# Properties predicted by machine learning for real and hypothetical materials (not first-principles results)

| compound | symmetry | theory | result |
|---|---|---|---|
| Sr6MgZnIr2O12 | Pm | ML-DFT-r2SCAN | widest phonon gap 23 cm-1 |
| CuYOS | No. 4 | ML-r²SCANh | volume 16.1 Å³/atom |
| AlRuPd2 | No. 225 | ML-DFT-r2SCAN | vibrational free energy (1000 K) -385 meV/atom |
| AgRhMgGe2 | No. 129 | ML-DFT-r2SCAN | interband ε2 (2 eV) 16.5 |
| SnFe3Ca3 | No. 12 | ML-DFT-r2SCAN | reflectance (633 nm) 49.9 % |
| Y2CeRb5Cs4Br18 | No. 2 | ML-r²SCAN+U+rVV10 | electron density of states mass 16.9 m_e |
| Zn2Ni4TiHf | No. 123 | ML-DFT-r2SCAN | states at Fermi level with spin-orbit coupling 0.68 per eV per atom |
| Mg2Ba3P4 | No. 12 | ML-DFT-r2SCAN | zero point energy 32.8 meV/atom |